A fitted model's guesses for real and hypothetical materials

Task: estimate the ML-r2SCAN+rVV10 result for Cs3Ru2OBr10 (space group I4/mmm).
Answer: electronic DOS g(EF) 0.40 per eV per atom

Task: estimate the ML-r²SCAN result for Zn4Ca9Sc11 (space group Cmmm).
Answer: electronic DOS g(EF) 0.8 per eV per atom

Task: estimate the ML-r2SCAN+rVV10 result for Hf2NaS4 (space group P2/m).
Answer: electronic DOS g(EF) 0.31 per eV per atom

Q: What does ML-r²SCAN give for Ba2Mg7Sc3 (space group R-3m)?
A: The electronic DOS g(EF) is 0.9 per eV per atom.